Within ML-r2SCAN+rVV10 with HSE06 band edges, Zn-site Li (LiZn) in kesterite SnZnCuAgSe4 (remark: further charges may be stable) is found to have an acceptor ionization energy (-/0) of 0.0 eV.

SiGe(100) covered by ZrH was studied in ML-r2SCAN with HSE06 band edges (remark: this method failed a lab check), where its electron injection barrier equals 0.5 eV.

Si7MoS16 [P-6m2] was studied in ML-r2SCAN+rVV10, where its formation energy from the elements equals -0.7 eV atom⁻¹.

amorphous As33Te35Se32 (at.%) was studied in ML-r2SCAN+rVV10 (remark: a learned potential made the glass), where its gravimetric density equals 5.0 g/cc.

Ba3Li3Sc3TiO11 [Pc] was studied in ML-r²SCAN, where its hole effective mass mh* equals 3.0 m₀.

amorphous Ge75Ta22Y3 oxide was studied in ML-r²SCAN (remark: a learned potential made the glass), where its predicted electronic band gap taking tail states into account equals 3.8 eV.

Te diffusion via vacancies in B3 BeTe (ion charge: -2, path: the easiest) was studied in ML-r2SCAN on a learned potential's paths, where its migration energy equals 2.4 eV.

Within ML-r²SCAN, a single manganese impurity atom in Sc [P63/mmc] is found to have a solution enthalpy referenced to the pure solute element of 0.3 eV.

Al47Ni41Si12 glass (at.%) was studied in ML-r²SCAN (remark: a learned potential made the glass; the modulus is about 15% above a fully relaxed glass's), where its Young's modulus E equals 142 GPa.

amorphous As oxynitride with 36% N was studied in ML-r²SCAN (remark: a learned potential made the glass), where its form. energy equals -1.2 eV atom⁻¹.

The (11-1) face of Ba-Al-Zn-Ru compound Ba4Al8Zn7Ru [P2/m] was studied in ML-RPBE, where its E_ads(N) from RPBE equals -0.8 eV.

Within ML-r2SCAN+rVV10, TiSi2(001) [Fddd] on a HfSiO4(101) substrate (remark: this method failed a lab check) is found to have a separation work of 1.4 J m⁻².

Within ML-r2SCAN with HSE06's shift, amorphous Si77Ba13La10 oxynitride with 43% N (remark: a learned potential made the glass; this method failed a lab check) is found to have a predicted band gap energy by the Tauc method of 4.8 eV.

The (010) surface of IrV3Cu3 [Cmmm] was studied in ML-RPBE, where its DFT-RPBE CO adsorption energy equals -0.9 eV.

A neutral Ir vacancy (Vac_Ir) in V-Fe-Ir compound VFe14Ir [Cmmm] (Ir-rich) was studied in ML-r²SCAN, where its formation energy equals 2.8 eV.

Within ML-HSE06, PbPoO3 [Pna21] is found to have a predicted band-gap energy of 3.3 eV.

Within ML-r²SCAN, the (101) surface of K2Fe2O7 [I41md] is found to have a γ_surf of 0.3 J m⁻².

lithium bismuth magnesium oxide (Li3BiMg2O6) [R-3m] was studied in ML-r²SCAN (remark: without LO-TO splitting), where its highest Γ-point phonon frequency equals 618 cm-1.

Within ML-r2SCAN+rVV10, amorphous In19Ti7Sb7S67 (remark: a learned potential made the glass) is found to have a gravimetric density of 3.7 g/cc.

A single niobium impurity atom in Zr [P63/mmc] was studied in ML-r²SCAN, where its solution enthalpy referenced to the pure solute element equals 0.7 eV.

Within ML-r2SCAN+rVV10, amorphous Ta26Ge44S30 (at.%) (remark: a learned potential made the glass) is found to have a gravimetric density of 7.3 g/cc.

SiAlO3 [R3] was studied in ML-GW (G₀W₀@r2SCAN), where its predicted band-gap energy equals 8.0 eV.

Within an ML model of a learned potential, amorphous Si25As42Sb33 (at.%) is found to have a specific mass of 4.9 g/cc.

the Ca-La-Zn-Ga compound Ca2LaZn2Ga2 [R-3m] was studied in ML-r²SCAN, where its ωp equals 2.8 eV.